Machine-learning estimates, not calculations

ML-HSE06 gives a pair made of B replacing Be and La replacing Be (B_{Be}–La_{Be}) in alpha-beryllia (remark: shallow levels aren't counted) a transition level below conduction band (0/-2) of 1.96 eV.
ML-predicted HSE06 predicts that Cl on O's site next to interstitial Fe in bixbyite In2O3 (Ia-3) (remark: shallow levels aren't counted) has a transition level below conduction band (+3/+2) of 1.09 eV.